ML-HSE06+SOC predicts that In0.625Al0.1875Ga0.1875As/Al0.0625Ga0.9375As0.5625Sb0.4375, pseudomorphic on InP(110) (remark: this method failed a lab check) has a valence band step from the second layer to the first layer of -0.40 eV.

ML-HSE06+SOC gives In0.0625Al0.875Ga0.0625N/Al0.125Ga0.875N on Al0.5Ga0.5N(10−10) (remark: this method failed a lab check) a valence band step from the second layer to the first layer of -0.57 eV.

ML-HSE06+SOC gives CdS0.5Se0.5/Zn0.75Mg0.25Se, pseudomorphic on GaAs(001) (remark: this method failed a lab check) a valence band step from the second layer to the first layer of 0.07 eV.

ML-HSE06+SOC predicts that In0.4375Ga0.5625P0.1875Sb0.8125/InAs0.8125P0.1875 on InP(110) (remark: this method failed a lab check) has a valence band step from the second layer to the first layer of 0.74 eV.